{"formula": "SrTl(100) (Pm-3m)/CaTi2O4(001) (Cmcm) junction", "xc": "ML-r2SCAN+rVV10", "remark": "this method failed a lab check", "work of separation [J/m²]": 1.48}
{"formula": "AgMg(110) on SrF2(110) (fluorite structure)", "xc": "ML-r2SCAN+rVV10", "remark": "this method failed a lab check", "work of separation [J/m²]": 0.63}
{"formula": "AlTc on amorphous HfSiO4", "xc": "ML-DFT (r2SCAN)", "remark": "a learned potential made the glass", "unrelaxed interfacial separation energy per unit area [J/m²]": 1.27}
{"formula": "K2LiMg2ZnP3", "sg": "Imm2", "xc": "ML-DFT (r2SCAN)", "effective hole mass [m₀]": 0.85}
{"formula": "Al2GeO5", "sg": "Pnnm", "xc": "ML-r2SCAN, without spin-orbit coupling, over all directions", "effective mass of electrons [m₀]": 0.44}
{"formula": "(001) KYSiS4 surface", "sg": "P2_1", "case": "from the bulk band edges", "xc": "ML-r2SCAN+rVV10", "valence band maximum below the vacuum level [eV]": 4.33}
{"formula": "WSe2(0001) (P6_3/mmc)/Rb2PtS2(001) (Immm) heterojunction", "xc": "ML-r2SCAN+rVV10 with HSE06 band edges", "VBO (film relative to the substrate) [eV]": -0.64}
{"formula": "Cu(001) on top of monazite-structured LaPO4(010)", "xc": "ML-r2SCAN+rVV10 with HSE06 band edges", "electron barrier height [eV]": 3.40}